| Compound | Symmetry | Method | Direct absorption edge (α = 1 μm⁻¹) [eV] |
|---|---|---|---|
| AsNaPtSSe | P21 | ML-r²SCAN shifted to the HSE06 gap | 2.01 |
| Ba2InLaS5 | Cmc21 | ML-r²SCAN+rVV10 shifted to the HSE06 gap | 2.76 |
| FeO4Te | C2/m | ML-r²SCAN+U shifted to the HSE06 gap | 2.32 |
| Br6Cs2NaU | Fm-3m | ML-r²SCAN+U shifted to the HSE06 gap | 3.06 |